README: all listed values are machine-learned estimates of what the stated method would give and should not be cited as calculations or measurements. Some random noise has been added.

Method: estimated HSE06; property: neutral-pair binding energy; structure: La on the Ga sublattice in the first coordination shell of a single Sn atom replacing Ga in GaAs; value: about 0.4 eV.
For a film of Ag(001) on SnO2(101) (rutile structure) with 9.2 atoms/nm² of H at the interface (remark: this method failed a lab check: a work of adhesion's change between two substrates), we find the estimated r2SCAN+rVV10 work of separation (relaxed, with the impurity staying on whichever surface gives the lower energy) to be 0.8 J/m².
System: the Cr_i defect at the interface that Si(110) forms with YGe (remark: an idealized interface); functional: estimated r2SCAN; interface segregation energy: about -2.39 eV.
As for silicon containing Cr at an interstitial site attached to a vacancy whose nearest neighbours include three Mg, the interstitial trapping energy (energy before capture minus energy after, neutral charge states throughout) with estimated HSE06 comes out at 2.00 eV.
We consider interstitial Na held at the vacancy-dopant cluster Si4V in germanium (remark: all defects neutral), for which the estimated HSE06 incremental interstitial binding energy is about 1.18 eV.
The estimated r2SCAN functional places the dopant segregation energy (positive if the dopant prefers the semiconductor interior to every interface site) for interstitial Ti at the boundary between Si(111) and a film of HfRh3 (remark: an idealized interface) at -2.1 eV.
For reference, the estimated r2SCAN separation energy per unit area (after relaxation, impurity kept on the side that minimizes the energy) for an interface holding 6.1 atoms/nm² of O between Cu(001) and ζ-Fe2N-type Mo2C(111) (remark: not checked against measurements) is 1.1 J/m².
Next is zircon, ZrSiO4 containing Sn occupying one Si site and Ca substituting for Si as nearest neighbours, where estimated HSE06 puts the neutral complex binding energy at about 0.8 eV.
According to estimated r2SCAN+rVV10, the work of separation (relaxed separated slabs minus the joined interface, per unit area, with the impurity on its preferred side) for the Al3Sc(111)/HfSi(210) (FeB structure) boundary decorated with an amount of B equivalent to 0.38 ML (remark: this method has passed no lab check, and failed one on pairs that react) equals 2.6 J/m2.
The estimated HSE06 data give the neutral-pair binding energy (positive when the pair is more stable than its separate neutral parts) for the nearest-neighbour pair of Si substituting for S and the Cl-on-S substitution in monolayer MoS2 as about 1.69 eV.
Estimated r2SCAN+rVV10 | NiGe(210) (MnP structure) coated with Cu(111), with Mn at 11.0 atoms per nm² at the boundary (remark: this method has passed no lab check, and failed one on pairs that react) | relaxed separation energy per unit area | 3.2 J/m²
Note that the estimated r2SCAN+rVV10 relaxed separation work (lower of the values for leaving the impurity on the film or on the substrate) for the Al(001)-on-C40-type TaSi2(11-21) interface carrying O impurities at 1.7e14 cm⁻² (remark: this method has passed no lab check, and failed one on pairs that react) is 2.2 J/m2.
For interstitial W bound to a vacant site bordered by one Ga in substitutional positions in germanium, we find the estimated HSE06 interstitial trapping energy (energy before capture minus energy after, neutral charge states throughout) to be 3.0 eV.
Turning to a complex of a single Li atom replacing W and substitutional Mo on the W site at nearest-neighbour separation in monolayer WS2, the estimated HSE06 pair stabilization energy (energy saved by combining two neutral defects into a neutral complex) amounts to about 1.19 eV.
The estimated HSE06 prediction for the binding energy of the added interstitial of the Hf interstitial attached to a complex of one vacancy and one In on adjoining lattice sites in germanium (remark: all defects neutral) is 2.86 eV.
